Estimates, from a fitted model

Columns: ML-estimated in-plane lattice constant [nm]; ML-estimated average volume per atom [Å³]
Zn₀.₇₂Fe₂.₂₈O₄ (#227): 0.842, 10.52
Sr₂Sb₂O₅ (#164): 0.720, 18.03
CsPrCO₅ (#194): 0.5928, 15.91
Tb₆Ta₄Al₄₃ (#193): 0.997, 17.90
PrSi₂Zn₂₀ (#227): 1.175, 15.73
LaFe₁.₈₈Ni₀.₁₂Si₂ (#139): 0.3993, 16.65
PbHf₀.₇₉Ti₀.₂₁O₃ (#161): 0.5479, 13.85
MgV₄CoC₈ (#227): 0.835, 9.57
Sr₈Ga₁₈.₁₁Si₂₇Ge₀.₈₉ (#223): 0.961, 20.5
Eu2Cd3Ag9As7 (P-6): 0.987, 20.7
CoH₁₂PtCl₆O₆ (#148): 0.859, 12.71
NiSiN₂ (#194): 0.3313, 9.50
Hf₄RuSe (#216): 0.894, 19.67
PAu (#123): 0.3807, 20.0
CaFe₂ (#227): 0.716, 17.15
La₁.₇₈Ca₀.₂₂NiO₄ (#139): 0.4103, 13.21